Properties predicted by machine learning for materials that may not exist (not simulated directly):

Within ML-r2SCAN+rVV10, BaLaBeO3F [C2/m] is found to have a modulus of elasticity in shear of 49 GPa. Within ML-r2SCAN+rVV10 and HSE06, Ti2Se4S13 [Cm] is found to have an ε_∞ of 6.08. Rb2VO(P2O7) [P1] was studied in ML-r2SCAN+U, where its bulk modulus K equals 35.3 GPa. Within ML-r2SCAN+rVV10, La (001)/LiYF4 (112) (remark: this method failed a lab check) is found to have an interfacial cleavage energy of 0.69 J/m².